Estimates, from a fitted model

# ML-estimated average atomic volume [Å³ per atom]; ML-estimated Debye temperature [K]
RhCoCa2S6 = 19.05, 319
Ho14Gd2B = 29.7, 177
ZnSb2Se4 = 26.4, 173
V6H4BrF2Ag = 11.20, 386
Zn0.1Sr0.9S [F-43m] = 26.2, 307
BeCs2I4 = 44.5, 100.0
MgNaH2N3O7 [P2_1/c] = 11.42, 350
POI [C2/m] = 26.2, 161
GaNiF6 = 11.43, 409
MnH8C10ON3Br = 12.27, 264
ZnEr2B4O10 = 9.51, 570
RbGa1.2Al1.8P6O20 = 12.92, 515
Tm6CaGe7S24 = 22.6, 279
K3Mn2Cl6.72Br0.28 = 26.8, 236
Dy2K2As2Se9 = 28.0, 178
Al2Mg = 18.66, 443